# Output of a DFT surrogate for materials that may not exist (not first-principles results)

- Ho12ThNi10Ge4 [P-3m1]: ML-r²SCAN+rVV10 shear elastic modulus 39 GPa
- Hg2SiTe2Se [Cmc2_1]: ML-r²SCAN+rVV10 shear elastic modulus 14 GPa
- NaNd2RuO6 [P21/c]: ML-r²SCAN shear elastic modulus 60 GPa
- AcReH9 [P6_3/mmc]: ML-r²SCAN shear elastic modulus 24 GPa
- ZnCo2Se4 [C2/m]: ML-r²SCAN+rVV10 shear elastic modulus 36 GPa
- CrCoGe [Pnma]: ML-r²SCAN shear elastic modulus 85 GPa
- Ca5YbYAg6 [Pm]: ML-r²SCAN shear elastic modulus 16 GPa
- CaLaNi2P2 [P-3m1]: ML-r²SCAN shear elastic modulus 52 GPa